Calculated results with some random noise added

approximate HSE run on ferroelectric orthorhombic hafnium oxide, N_O–V_O (remark: a level of N_O–v_O may be missing) finished: (0/+) charge transition level above the VBM = 4.26 eV